Hf5 O24 Sn7 in Pmmm was studied in ML-r²SCAN+rVV10, where its energy of formation equals -2.71 eV/atom. Within ML-DFT (r2SCAN), Ag5 Au12 Mg10 Y3 in P-1 is found to have an energy of formation of -0.54 eV/atom. Within ML-DFT (r2SCAN), Ba2 Ga1 Mg2 in C2/m is found to have an energy of formation of -0.19 eV/atom. Within ML-DFT (r2SCAN), Ag7 Fe2 Y2 in Imm2 is found to have an energy of formation of -0.03 eV/atom.